ML-DFT (r2SCAN) predicts that a pair of Al_Nb and Nb_Al antisite defects in Nb21Al7Cu3Rh in P3m1, #156 (charge: 0) has an antisite pair formation energy (nearby sites) of -0.15 eV.
ML-DFT (r2SCAN) gives a pair of Cr_Mn and Mn_Cr antisite defects in MnCrAs in P4/nmm, #129 (charge: 0) an antisite pair formation energy (nearby sites) of 0.57 eV.
ML-DFT (r2SCAN) predicts that a pair of Sn_Ca and Ca_Sn antisite defects in Ca3Sn5 in Cmcm, #63 (charge: 0) has an antisite pair formation energy (nearby sites) of 1.64 eV.
ML-DFT (r2SCAN) predicts that Sn and Ti on each other's sites in Zr4Ti4Si7Sn in P-1 (charge: 0) has an antisite pair formation energy (nearby sites) of 2.74 eV.
ML-DFT (r2SCAN) gives a pair of Ta_Ni and Ni_Ta antisite defects in TaNiAs2 in Pnma, #62 (charge: 0) an antisite pair formation energy (nearby sites) of 2.34 eV.
ML-DFT (r2SCAN) predicts that Ni and Sc on each other's sites in ScNi2Nd in Fm-3m (charge: 0) has an antisite pair formation energy (nearby sites) of 2.02 eV.
ML-DFT (r2SCAN) gives a pair of Pt_K and K_Pt antisite defects in KPtCu in P4/nmm, #129 (charge: 0) an antisite pair formation energy (nearby sites) of 2.87 eV.
ML-DFT (r2SCAN) gives a pair of N_Hf and Hf_N antisite defects in Hf7O11N2 in P1, #1 (charge: 0) an antisite pair formation energy (nearby sites) of 9.52 eV.
ML-DFT (r2SCAN) gives Ti and Mg on each other's sites in MgAl2TiO6 in P1 (charge: 0) an antisite pair formation energy (nearby sites) of 0.51 eV.
ML-DFT (r2SCAN) predicts that a pair of Nb_Pb and Pb_Nb antisite defects in lead niobate in C2/c, #15 (charge: 0) has an antisite pair formation energy (nearby sites) of 3.85 eV.
ML-DFT (r2SCAN) gives a pair of Sc_C and C_Sc antisite defects in Sc7Pa2CoC9 in C2/m, #12 (charge: 0) an antisite pair formation energy (nearby sites) of 5.00 eV.
ML-DFT (r2SCAN) gives a pair of Nb_Cr and Cr_Nb antisite defects in NbCrAl in Cmcm, #63 (charge: 0) an antisite pair formation energy (nearby sites) of 0.65 eV.
ML-DFT (r2SCAN) predicts that a pair of Ca_Mn and Mn_Ca antisite defects in Ca2MnIr2 in C2/c, #15 (charge: 0) has an antisite pair formation energy (nearby sites) of 1.71 eV.
ML-DFT (r2SCAN) predicts that a pair of Cu_As and As_Cu antisite defects in ZnCu2As2O8 in Pmn21, #31 (charge: 0) has an antisite pair formation energy (nearby sites) of 3.11 eV.
ML-DFT (r2SCAN) predicts that a pair of Mg_Sn and Sn_Mg antisite defects in Y3MgSn2 in Cmcm, #63 (charge: 0) has an antisite pair formation energy (nearby sites) of 1.13 eV.
ML-DFT (r2SCAN) predicts that a pair of Al_Ni and Ni_Al antisite defects in YNiAl11 in C2/m, #12 (charge: 0) has an antisite pair formation energy (nearby sites) of 1.02 eV.
ML-DFT (r2SCAN) gives Sb and Al on each other's sites in ZrAlSb in P4/nmm (charge: 0) an antisite pair formation energy (nearby sites) of 1.36 eV.
ML-r²SCAN+U predicts that Mg and Ni on each other's sites in RaMgFeNiF9 in P1 (charge: 0) has an antisite pair formation energy (nearby sites) of -0.07 eV.
ML-r²SCAN+rVV10 predicts that a pair of Sb_P and P_Sb antisite defects in Y4SbP2 in Cmcm, #63 (charge: 0) has an antisite pair formation energy (nearby sites) of 0.61 eV.
ML-DFT (r2SCAN) predicts that a pair of O_Cr and Cr_O antisite defects in chromous oxide in Fm-3m, #225 (charge: 0) has an antisite pair formation energy (nearby sites) of 7.35 eV.
ML-DFT (r2SCAN) predicts that a pair of Si_In and In_Si antisite defects in In3Si in Pm-3n, #223 (charge: 0) has an antisite pair formation energy (nearby sites) of 0.60 eV.
ML-DFT (r2SCAN) predicts that a pair of Cr_Pd and Pd_Cr antisite defects in CrPd3 in Pm-3m, #221 (charge: 0) has an antisite pair formation energy (nearby sites) of 0.42 eV.
ML-r²SCAN+U predicts that Sn and O on each other's sites in K4Cu3SnO8 in P2/c (charge: 0) has an antisite pair formation energy (nearby sites) of 6.09 eV.
ML-DFT (r2SCAN) gives a pair of Fe_Cd and Cd_Fe antisite defects in CdFeP in I4/mmm, #139 (charge: 0) an antisite pair formation energy (nearby sites) of 2.17 eV.
ML-DFT (r2SCAN) predicts that a pair of Ge_Se and Se_Ge antisite defects in germanium(IV) selenide in C2/c, #15 (charge: 0) has an antisite pair formation energy (nearby sites) of 2.68 eV.
ML-DFT (r2SCAN) gives a pair of Ga_Mn and Mn_Ga antisite defects in MnAl14Zn2Ga3 in I4/mmm, #139 (charge: 0) an antisite pair formation energy (nearby sites) of 0.67 eV.
ML-DFT (r2SCAN) predicts that Ca and Ge on each other's sites in Ca5Ge2N6 in C2/m (charge: 0) has an antisite pair formation energy (nearby sites) of 3.71 eV.
ML-DFT (r2SCAN) predicts that Rh and Na on each other's sites in NaRh2S4 in Fd-3m (charge: 0) has an antisite pair formation energy (nearby sites) of 1.61 eV.
ML-DFT (r2SCAN) predicts that a pair of As_Al and Al_As antisite defects in Al2AsP in R3m, #160 (charge: 0) has an antisite pair formation energy (nearby sites) of 3.21 eV.
ML-DFT (r2SCAN) predicts that a pair of Zr_Pa and Pa_Zr antisite defects in ZrPaTe4 in P21/c, #14 (charge: 0) has an antisite pair formation energy (nearby sites) of 0.27 eV.
ML-DFT (r2SCAN) predicts that a pair of Sr_Ga and Ga_Sr antisite defects in SrGa4O7 in P63/m, #176 (charge: 0) has an antisite pair formation energy (nearby sites) of 4.63 eV.
ML-DFT (r2SCAN) gives a pair of S_Ta and Ta_S antisite defects in Ta6S in P-1, #2 (charge: 0) an antisite pair formation energy (nearby sites) of 2.50 eV.